crystal & symmetry & method & ΔEf [eV per atom] \\
\hline
triclinic CsAl3O5 & No. 1 & ML-HSE06 & -2.94 \\
trigonal InNbMoO7 & No. 164 & ML-r2SCAN+rVV10 & -2.25 \\